# Predictions of a model fitted to DFT for known or invented materials (not first-principles results)

Compound  Symmetry  System  Method  Formation energy of a close antisite pair [eV]
tetragonal Ge2RhCu8  No. 123  Cu_Rh + Rh_Cu antisite pair, charge: 0  ML-r²SCAN  -0.01
rhombohedral ZrP2Se6  No. 146  Zr_Se + Se_Zr antisite pair, charge: 0  ML-r²SCAN  4.72
Ta7MnC8  Fm-3m  C and Ta on each other's sites, charge: 0  ML-r²SCAN  12.20
monoclinic Li3CoFeS4  No. 8  Co_Fe + Fe_Co antisite pair, charge: 0  ML-r2SCAN+rVV10  0.02
ZnCuAs  Pnma  Cu and Zn on each other's sites, charge: 0  ML-r²SCAN  0.44
orthorhombic MgSc2Zn4Ag2  No. 69  Mg_Sc + Sc_Mg antisite pair, charge: 0  ML-r²SCAN  0.16
La2PdAlO6  P21/c  Al and Pd on each other's sites, charge: 0  ML-r²SCAN  -0.17
orthorhombic Pb3TiO5  No. 25  Ti_Pb + Pb_Ti antisite pair, charge: 0  ML-r²SCAN  2.50
cubic Y3InC  No. 221  In_Y + Y_In antisite pair, charge: 0  ML-r²SCAN  5.83
Ag5Au3Si2  Pmma  Au and Si on each other's sites, charge: 0  ML-r²SCAN  0.11
WCo2Ni6  C2/m  Co and Ni on each other's sites, charge: 0  ML-r²SCAN  -0.17
monoclinic Lu2ZnMnO6  No. 14  Mn_Zn + Zn_Mn antisite pair, charge: 0  ML-r²SCAN  1.09
tetragonal CrMn6GaN2  No. 123  Ga_Mn + Mn_Ga antisite pair, charge: 0  ML-r²SCAN  1.39
tetragonal Sr2LiFeO3S  No. 129  Li_Fe + Fe_Li antisite pair, charge: 0  ML-r²SCAN  1.69
rhombohedral La3SbO6  No. 148  Sb_La + La_Sb antisite pair, charge: 0  ML-r²SCAN  0.93
rhombohedral Ti3Fe2C5  No. 166  Fe_Ti + Ti_Fe antisite pair, charge: 0  ML-r²SCAN  1.46
hexagonal TaSe2  No. 194  Se_Ta + Ta_Se antisite pair, charge: 0  ML-r2SCAN+rVV10  5.46
cubic IrInSn  No. 216  Ir_In + In_Ir antisite pair, charge: 0  ML-r²SCAN  2.30
tetragonal Mg15Mo  No. 82  Mo_Mg + Mg_Mo antisite pair, charge: 0  ML-r²SCAN  1.09
hexagonal MgNb2  No. 194  Nb_Mg + Mg_Nb antisite pair, charge: 0  ML-r²SCAN  0.90
rhombohedral Bi2MgS4  No. 166  Mg_Bi + Bi_Mg antisite pair, charge: 0  ML-r2SCAN+rVV10  0.55
orthorhombic Al2GeO4F2  No. 62  Al_Ge + Ge_Al antisite pair, charge: 0  ML-r²SCAN  0.94
monoclinic Zr4Co2C5  No. 12  Co_Zr + Zr_Co antisite pair, charge: 0  ML-r²SCAN  3.40
tetragonal Sr7Cr2Tc7O26  No. 125  Tc_Sr + Sr_Tc antisite pair, charge: 0  ML-r²SCAN  4.66